Estimates from a network trained on simulations for known or invented materials (not calculations).

When orthorhombic Ti₃BO [Cmcm] is calculated with ML-r2SCAN, the ε2^inter(1.5 eV) is 23.4.

We ran ML-r2SCAN on Ca3AgZn3 [Imm2] and found that its ε2^inter(1.5 eV) is 14.3.

We ran ML-r2SCAN on orthorhombic GaSn₂Ni₃ [Cmmm] and found that its ε2^inter(1.5 eV) is 20.7.

When orthorhombic La₃Ir₂In₂ [Cmcm] is calculated with ML-r2SCAN, the ε2^inter(1.5 eV) is 20.6.

When tetragonal Sc₄Sr₃Co [P4/mmm] is calculated with ML-r2SCAN, the ε2^inter(1.5 eV) is 16.3.

We ran ML-r2SCAN on hexagonal YAuGa [P6̄m2] and found that its ε2^inter(1.5 eV) is 23.9.

When hexagonal Ho₂Zn₆In₅Re₃C₃ [P6̄m2] is calculated with ML-r2SCAN, the ε2^inter(1.5 eV) is 28.2.

We ran ML-r2SCAN on tetragonal ZrFe₄Sc₃ [P4/mmm] and found that its ε2^inter(1.5 eV) is 18.3.

We ran ML-r2SCAN on orthorhombic Ga₅Zn [Cmmm] and found that its ε2^inter(1.5 eV) is 34.5.

When orthorhombic Na₂LaTi₈P₃Se₅ [Cmmm] is calculated with ML-r2SCAN, the ε2^inter(1.5 eV) is 14.6.

When rhombohedral Sc₁₃Ta₃Zn₃Mo₃Pd₆ [R3̄m] is calculated with ML-r2SCAN, the ε2^inter(1.5 eV) is 25.6.

We ran ML-r2SCAN on orthorhombic Ir₄AlAs₃ [Pmmm] and found that its ε2^inter(1.5 eV) is 18.9.

When orthorhombic Sc₄MoAg₅ [Pma2] is calculated with ML-r2SCAN, the ε2^inter(1.5 eV) is 17.7.

We ran ML-r2SCAN on cubic ScRuZn₄ [F4̄3m] and found that its ε2^inter(1.5 eV) is 18.9.

When orthorhombic ordered Ba₀.₈Sr₁.₂AlZn [C222] is calculated with ML-r2SCAN, the ε2^inter(1.5 eV) is 20.9.

We ran ML-r2SCAN on ZrRh4Cu [F-43m] and found that its ε2^inter(1.5 eV) is 42.3.

We ran ML-r2SCAN on tetragonal Y₂Co₄CuSn₃ [P4̄m2] and found that its ε2^inter(1.5 eV) is 21.5.

When monoclinic La₂Si₂C₃ [C2/m] is calculated with ML-r2SCAN, the ε2^inter(1.5 eV) is 10.3.

We ran ML-r2SCAN on orthorhombic La₂SbGa₂ [Immm] and found that its ε2^inter(1.5 eV) is 19.8.

When tetragonal Ca₃TaZn₄ [P4/mmm] is calculated with ML-r2SCAN, the ε2^inter(1.5 eV) is 18.1.

We ran ML-r2SCAN on tetragonal Ca₂NiAl₇ [P4mm] and found that its ε2^inter(1.5 eV) is 25.3.

We ran ML-r2SCAN on In6AgGa2 [C2/m] and found that its ε2^inter(1.5 eV) is 39.0.

We ran ML-r2SCAN on orthorhombic TiPd₂Zn [Pmmn] and found that its ε2^inter(1.5 eV) is 29.1.

We ran ML-r2SCAN on LaIrPt6 [I4/mmm] and found that its ε2^inter(1.5 eV) is 34.2.

When trigonal Ir₂Ga₃ [P3̄m1] is calculated with ML-r2SCAN, the ε2^inter(1.5 eV) is 13.5.

When La3Rh2Si2 [Cmcm] is calculated with ML-r2SCAN, the ε2^inter(1.5 eV) is 22.7.

When cubic Ba₂InIrO₆ [Fm3̄m] is calculated with ML-r2SCAN, the ε2^inter(1.5 eV) is 0.67.

We ran ML-r2SCAN on hexagonal Zr₂Ta₄Nb₂Si₅As [P6₃/mmc] and found that its ε2^inter(1.5 eV) is 27.6.

We ran ML-r2SCAN on hexagonal Na₂Zn₉Al₈ [P6₃/mmc] and found that its ε2^inter(1.5 eV) is 53.8.

When tetragonal Zr₂PdAu₃Zn₄ [P4̄m2] is calculated with ML-r2SCAN, the ε2^inter(1.5 eV) is 20.1.

When tetragonal Y₂Pd₄ZnP₃ [P4̄m2] is calculated with ML-r2SCAN, the ε2^inter(1.5 eV) is 14.9.

When cubic Al₈Co₃RuPt₄ [Fm3̄m] is calculated with ML-r2SCAN, the ε2^inter(1.5 eV) is 17.2.